Within ML-r2SCAN+rVV10, Cs14K2Cd8Sn7GeO32 (I-4) (temperature: 300) is found to have a κL (avg., isotopically pure, 300 K, r2SCAN-BTE) of 0.59 W/(m K). Sr(001) on a B2O3(01−11) substrate was studied in ML-r2SCAN+rVV10 (remark: this method failed a lab check), where its interface separation energy equals 0.62 J/m². a bilayer of TaTe2 was studied in ML-r2SCAN+rVV10 (remark: this method failed a lab check), where its separation energy per unit area equals 0.413 J/m². Sr8Ru4WTeO24 (P-1) was studied in ML-DFT (r2SCAN), where its predicted energy gap equals 0.42 eV.